These calculated values have been blurred a little, so none is exact

{"formula": "4H-SiC", "case": "B substituting for Si next to Al on the Si sublattice", "xc": "approximate HSE06", "equilibrium binding energy at the conduction band's bottom [eV]": -0.29}
{"formula": "hexagonal La2O3", "sg": "P-3m1", "case": "nearest-neighbor pair of an extra, interstitial H atom and Ge at a La site", "xc": "approximate HSE06", "remark": "the host may rearrange around Ge_La–H_i(0)", "binding energy with pair and constituents neutral [eV]": 3.2}
{"formula": "β-Ga2O3", "sg": "C2/m", "case": "zinc substituting for gallium beside zinc in place of one gallium atom", "xc": "approximate HSE06", "binding energy in the neutral charge state [eV]": 1.15}
{"formula": "rutile SnO2", "case": "Ga on Sn's site next to Zn on Sn's site", "xc": "approximate HSE06", "remark": "the host may rearrange around Ga_Sn–Zn_Sn(0)", "binding energy, neutral complex from neutral partners [eV]": 0.99}
{"formula": "zinc-blende InP", "case": "substitutional silicon on the indium sublattice paired with tin at an indium site", "xc": "approximate HSE06", "binding energy of the pair in charge state +2 [eV]": -0.67}
{"formula": "baddeleyite-type HfO2", "case": "La_Hf substitutional defect paired with Mg on the Hf sublattice at nearest-neighbour distance", "xc": "approximate HSE06", "remark": "the host may rearrange around La_Hf–Mg_Hf(0)", "fixed-charge binding energy (q = 0) [eV]": 1.21}
{"formula": "diamond-cubic Ge", "sg": "Fd-3m", "case": "As on Ge's site next to P on Ge's site", "xc": "approximate HSE06", "neutral complex dissociation energy [eV]": 0.25}
{"formula": "HfZrO4", "sg": "Pc", "case": "Sc at a site normally held by Hf adjacent to one N atom in place of a host O atom, an ordered alloy", "xc": "approximate HSE06", "energy lowering upon pairing, N_O(-1) + Sc_Hf(-1) → N_O–Sc_Hf(-2) [eV]": -0.29}